Learned estimates of DFT results (not calculations).

When Ti4Pd3Zn2 (space group P-3m1) is calculated with ML-DFT-r2SCAN, the rms Fermi velocity is 2.59 ×10⁵ m/s.
We ran ML-DFT-r2SCAN on Mg6GaSi2 (space group P-3m1) and found that its rms Fermi velocity is 7.75 ×10⁵ m/s.